Learned estimates of DFT results (not simulated directly).

formula	symmetry	functional	longitudinal wave velocity [km/s]
Y2Au	#139	ML-r²SCAN	3.69
La2ZrSn2	#9	ML-r²SCAN	3.99
Ni5CoTe	P4/mmm	ML-r²SCAN	5.28
Mn4V6CoIr	P4/mmm	ML-r²SCAN	5.64